Estimates, from a fitted model

Columns: ML-estimated C11 [gigapascals]; ML-estimated room-temperature thermal conductivity [W m⁻¹ K⁻¹]
GdB: 167, 16.2
RbBaFe3F12: 77, 1.82
Na7Cu2F11: 79, 2.69
CaBr0.94Cl0.06F: 92, 1.86
RbNi: 23.1, 12.7
EuTiFe11: 185, 12.7
SrRu0.72Mn0.28O3: 232, 2.09
Cr0.34Y0.66: 76, 2.88
SCl6: 11.1, 1.16
RuVO4: 334, 7.8
Ni1.8Co0.2Ge: 243, 12.1
AlGe: 115, 10.3
AlO0.04Ni0.96: 211, 73
Ia-3d Ni0.2925Fe2.6325Ca0.081Mg0.069Al1.9Si3O12: 301, 4.44
Fe4Si2S3O7: 143, 3.77
Ca0.081Mg0.069Al1.9Cd0.2925Fe2.6325Si3O12: 304, 4.07
SiH4: 6.1, 6.9
Zn0.7326Co0.0074Fe0.18Mg0.08Al2O4: 289, 7.6
MgBrF: 99, 3.77
Cs3Pd2Cl7: 18.4, 0.83
Ga1.05Rh0.95: 277, 40.6
TaGa2: 232, 13.6
ScAu2F9: 48.2, 1.33
Fe0.93B0.07: 240, 23.5
NdFeGe: 137, 3.55
N2H8SeF6: 18.8, 1.05
Cs6Mn3AgBr13: 24.7, 0.474
Tm4Mn4SiSn8: 125, 7.2
I41/a KYCl4: 37.5, 1.44
La4BPO10: 177, 2.08
Ga0.3B0.7N: 505, 25.3
SiCu: 182, 46.2